| Crystal | Symmetry | Case | Functional | Remark | Result |
|---|---|---|---|---|---|
| CaH2 | Pnma | Tm on Ca's site, in the growth that favours it most | ML-r²SCAN with HSE06 band edges | further charges may be stable | formation energy with Fermi level in mid gap -0.5 eV |
| monoclinic Mg3Zn2O5 | C2/m | B_i | an ML model of the study of a defect (r²SCAN, against HSE06's band edges, with one trapped carrier's self-interaction removed) | further charges may be stable | defect's formation energy in mid-gap, under the growth that favours it 3.1 eV |
| hexagonal dibismuth tritelluride | P6_3mc | H_i, growth conditions giving the lowest defect formation energy | ML-r²SCAN+rVV10 with HSE06 band edges | further charges may be stable | formation energy with Fermi level in mid gap 1.4 eV |
| monoclinic Ba3Ga2As4 | C2/c | V_Ba, growth conditions giving the lowest defect formation energy | ML-r²SCAN+rVV10 with HSE06 band edges | further charges may be stable | formation energy with Fermi level in mid gap 0.6 eV |
| MgBe2Se3 | Cc | N on Se's site | an ML model of the study of a defect (r²SCAN, against HSE06's band edges) | further charges may be stable | defect's formation energy in mid-gap, under the growth that favours it 1.3 eV |
| NaCaSiO3(OH) | P21 | I on O's site, in the growth that favours it most | ML-r²SCAN with HSE06 band edges | further charges may be stable | formation energy with Fermi level in mid gap 4.0 eV |
| tetragonal Al2SbAs | P-4m2 | As_Sb, growth conditions giving the lowest defect formation energy | ML-r²SCAN+rVV10 with HSE06 band edges | further charges may be stable | formation energy with Fermi level in mid gap -0.1 eV |
| triclinic CsLiBe2AlGaTe6 | P-1 | Si_Al, growth conditions giving the lowest defect formation energy | ML-r²SCAN+rVV10 with HSE06 band edges | further charges may be stable | formation energy with Fermi level in mid gap 0.8 eV |